Estimates, from a fitted model

Columns: ML-estimated band gap [eV]; ML-estimated Debye temperature Θ_D [kelvin]; ML-estimated shear modulus [GPa]
Sb0.23Bi0.77SeI 1.35 129 11.0
SrCoS0.6O2.4 1.84 347 42.6
Nd1 O1 P1 Se2 1.83 226 23.3
Fe2 La1 Pr1 Se6 0.52 233 28.9
Ga1 P3 Zn3 1.37 367 45.4
KZr2CrO6 2.78 533 79
As3 Mg1 O9 Rb1 4.91 398 35.4
Br3 In1 Li8 O9 P2 5.45 390 27.8
Ba2.67La0.1Sn0.9Bi2.33Se8 0.72 187 20.3
Na2 S4 Si1 Sr1 4.33 298 18.6
CuAl0.68Ga0.32Te2 1.66 229 24.3
O1 Pd1 Se1 1.08 232 23.0
As1 Bi1 Mg1 O1 0.59 206 24.9
Li1.92Na0.08Eu1.45Ta3O10 2.27 419 76
KYbTeP2O10 3.45 380 37.2
K2SnAs2Se0.01S5.99 (P-3) 1.85 214 12.7
KRbS 2.85 201 9.0
Mg1.008Zn0.042As 1.36 312 29.0
K2 Mg1 Se8 Sn3 1.89 163 10.2
Hg3Bi2AsSe4Br7 2.10 128 9.7
Cu2Zn0.82Cd0.18SnS4 1.48 300 28.4
Mn1 Te3 Zn2 2.04 198 18.5
CdBr1.5Cl0.5 4.76 155 10.3
RbDy0.96Tb0.04O2 5.19 348 51
SrBe2As2 1.36 393 49.4
CsB15 (Imma) 1.23 1024 157
As2 B3 1.93 620 103
Te6Br1.85N0.15O11 3.29 212 18.0
LaTaO2N0.94Cl0.06 1.79 388 91
Te1.08MoSe0.92 1.16 231 32.2
As2 O7 Sr1 Zn1 4.52 371 34.8
Pr2GeTe5 0.45 194 21.7